Predictions of a model fitted to DFT:

At the ML-r2SCAN and r2SCAN+rVV10 level, monoclinic Ge2SeTe (No. 11) shows a high-frequency dielectric constant ε∞ of 22.8.
According to ML-r2SCANh, monoclinic CdAlGaGeN4 (No. 7) has a high-frequency dielectric constant ε∞ of 5.11.
At the ML-r2SCAN level, cubic NaBaCdBi (No. 216) shows a high-frequency dielectric constant ε∞ (r2SCAN) of 25.6.
According to ML-r2SCANh, monoclinic CsAg(PO3)2 (No. 12) has a high-frequency dielectric constant ε∞ of 2.49.
According to ML-r2SCANh, orthorhombic SrN4 (No. 62) has a high-frequency dielectric constant ε∞ of 3.70.
According to ML-HSE06, Tl5SbSe4 (C2/m) has a high-frequency dielectric constant ε∞ of 13.9.
According to ML-HSE06, monoclinic BeIn2O4 (No. 14) has a high-frequency dielectric constant ε∞ of 3.94.
According to ML-HSEsol, orthorhombic Ba2Sr2SiGe (No. 62) has a high-frequency dielectric constant ε∞ of 14.4.